Values estimated by a neural network (not first-principles results)

ML-r2SCAN+rVV10 predicts that YSe (yttrium monoselenide) [Fm-3m, #225] has a Debye temperature of 284 K.
ML-r²SCAN predicts that Mg4GeAl [P4/mmm, #123] has a Debye temperature of 452 K.
ML-r2SCAN+rVV10 gives Cu2SeS5 [P1, #1] a Debye temperature of 259 K.
ML-r²SCAN predicts that Co4ZrHfSi2 [P4/mmm, #123] has a Debye temperature of 462 K.
ML-r²SCAN predicts that Na2B6H6 [Fm-3m, #225] has a Debye temperature of 458 K.
ML-r²SCAN gives Ni2Cu2Be3Mg3C10 [Pn-3, #201] a Debye temperature of 739 K.
ML-r2SCAN+rVV10 predicts that Cs2ZnI4 [Pnma] has a Debye temperature of 103 K.
ML-r²SCAN gives Au2Ga3Zn3MgCa [P63mc, #186] a Debye temperature of 253 K.
ML-r²SCAN predicts that Pt4ZrMg [F-43m, #216] has a Debye temperature of 304 K.
ML-r2SCAN+U gives Mo2MnO5 [Cmcm, #63] a Debye temperature of 459 K.
ML-r2SCAN+U gives PtRhPuO6 [P-31c, #163] a Debye temperature of 376 K.
ML-r²SCAN predicts that Zr3Tc [Immm] has a Debye temperature of 344 K.
ML-r2SCAN+rVV10 gives CdGa4Pu4S [R3m] a Debye temperature of 231 K.
ML-r²SCAN gives Ba2Ta2TiGaPPd7 [Pmmn, #59] a Debye temperature of 229 K.
ML-r²SCAN predicts that Y2TeH10C7 [R3m, #160] has a Debye temperature of 333 K.
ML-r²SCAN predicts that MoSn4Co [F-43m] has a Debye temperature of 249 K.